# Machine-learning estimates

ML-r2SCAN, without spin-orbit coupling, over all directions run on Zn₃₅MnO₃₆ (zinc manganese oxide) in P3m1, trigonal finished: conduction-band effective mass = 0.236 m₀
ML-GGA-PBEsol run on TiPdAgAl intermetallic in F4̄3m, cubic finished: E_f = -0.44 eV per atom